Estimated by a model fitted to DFT

estimated r2SCAN+rVV10 predicts that Fm-3m PtIn2(111) on Fd-3m ZrMo2(100) has a W_sep of 3.14 J/m^2.

estimated r2SCAN+rVV10 gives I-42m V3S(101) on Cmcm TlI(010) (remark: this method failed a lab check: work of separation) a W_sep of 0.97 J/m^2.

estimated r2SCAN+rVV10 predicts that a HgIn(01-12)/Ge(100) junction (remark: this method failed a lab check: work of separation) has a W_sep of 1.36 J/m^2.

estimated r2SCAN+rVV10 gives a Pd4S(110)/ZnGeAs2(100) junction (remark: this method failed a lab check: work of separation) a W_sep of 2.46 J/m^2.

estimated r2SCAN+rVV10 gives the Au(111)/YPO4(100) interface (remark: this method failed a lab check: a work of adhesion's change between two substrates) a W_sep of 0.62 J/m^2.

estimated r2SCAN+rVV10 gives P4/mmm NbIr(110) on Pm-3m MgPd(111) a W_sep of 3.32 J/m^2.

estimated r2SCAN+rVV10 predicts that Fm-3m Ir(100) on P-62m TaN(11-20) has a W_sep of 3.31 J/m^2.

estimated r2SCAN+rVV10 predicts that Fddd TiSi2(001) on I4/mmm Mn2Au(110) has a W_sep of 3.38 J/m^2.

estimated r2SCAN+rVV10 gives a Nb2GaC(0001)/W2B(001) junction a W_sep of 5.71 J/m^2.

estimated r2SCAN+rVV10 gives a Bi4Se3(0001)/Ti3AlC2(0001) junction a W_sep of 3.07 J/m^2.

estimated r2SCAN+rVV10 gives a Mo2GaC(0001)/Pd3Te2(110) junction a W_sep of 3.61 J/m^2.

estimated r2SCAN+rVV10 gives Mg(0001) on SiO2(0001) (quartz structure) (remark: this method failed a lab check: a work of adhesion's change between two substrates) a W_sep of 0.19 J/m^2.